| crystal | symmetry | method | single-crystal elastic constant C12 [GPa] |
|---|---|---|---|
| TiLa2Si3 | Fmmm, No. 69 | ML-r²SCAN | 49 |
| Sc2Zr2Si | Pmmm, No. 47 | ML-r²SCAN | 63 |
| Ga14Co7Hf9 | Fm-3m, No. 225 | ML-r²SCAN | 101 |
| ZnHf2N3 | Immm | ML-r²SCAN | 127 |
| Hf2Ru3Zn | R-3m | ML-r²SCAN | 167 |
| Sn6Zr2HfGe6 | P-3m1, No. 164 | ML-r²SCAN | 46 |
| Pd7Sn2Cr7Se31 | Cm, No. 8 | ML-r²SCAN+rVV10 | 29 |
| In3Cu7Ca2 | P2/m, No. 10 | ML-r²SCAN | 59 |
| NdInVN3 | Imm2 | ML-r²SCAN | 87 |
| Sn2Ag3Zr2 | Cmmm, No. 65 | ML-r²SCAN | 76 |
| W3BaN6 | P63/mcm, No. 193 | ML-r²SCAN+rVV10 | 131 |
| NiCo10Mn12Pr | Immm, No. 71 | ML-r²SCAN | 91 |